amorphous Ga2Hf2O7 on Si by ML-r2SCAN with hybrid band edges (remark: a learned potential made the glass; this method failed a lab check) → conduction-band offset ΔEc (Ga2Hf2O7 relative to Si) 0.71 eV
amorphous La0.7Sr0.3Al1.7 on 4H-SiC by ML-r2SCAN with hybrid band edges (remark: a learned potential made the glass; this method failed a lab check) → conduction-band offset ΔEc (La0.7Sr0.3Al1.7 relative to 4H-SiC) 0.05 eV
amorphous Al0.6Sc0.4O1.5 on top of 1L WS2 by ML-r2SCAN with hybrid band edges (remark: a learned potential made the glass; this method failed a lab check) → conduction-band offset ΔEc (Al0.6Sc0.4O1.5 relative to WS2) 2.17 eV
amorphous Ti0.9Y0.1O1.95 on top of GaAs by ML-r2SCAN with hybrid band edges (remark: a learned potential made the glass; this method failed a lab check) → conduction-band offset ΔEc (Ti0.9Y0.1O1.95 relative to GaAs) 0.65 eV